film of cubic CoSi(111) on orthorhombic TcP₃(100)
functional: ML-r2SCAN+rVV10 with HSE06 band edges
remark: this method failed a lab check
barrier height ΦBn: 0.2 eV